A fitted model's guesses for real and hypothetical materials (not first-principles results)

We ran ML-r2SCAN+U shifted to the HSE06 gap on nickel aluminum oxide [Cm, #8] and found that its long-wavelength index of refraction is 1.80.

When Na₁₃As₄N₁₀Br₃ [Fm3̄m, #225] is calculated with ML-HSE, the estimated band gap in the presence of spin-orbit coupling is 3.16 eV.

We ran ML-r²SCAN on Rb₂Zn₂Si₈O₁₉ [C2, #5] and found that its R (below Eg) is 0.0482.

We ran ML-r²SCAN on ordered LiTb₄Si₁.₂Ge₁.₈ [P2₁/c, #14] and found that its electrical resistivity times electron MFP is 74 ×10⁻¹⁶ Ω m².

When Mg2Co6P3O [Fm-3m] is calculated with ML-r²SCAN, the maximum phonon wavenumber is 515 cm^-1.

We ran ML-r²SCAN on Sn₆Cu₂ON [Fm3̄m, #225] and found that its electrical resistivity times electron MFP is 16.0 ×10⁻¹⁶ Ω m².

We ran ML-r2SCAN+U on Ag₂Mn(BO₃)₂ [Pm3̄, #200] and found that its estimated derivative of the band gap with respect to ln V is -2.84 eV.

When Sn on Sb's site in TaRuSb [F-43m] (in the growth that favours it most) is calculated with ML-r2SCAN with HSE06 band edges (remark: further charges may be stable), the energy of formation for net charge -1 with the electron chemical potential at the VBM is 0.84 eV.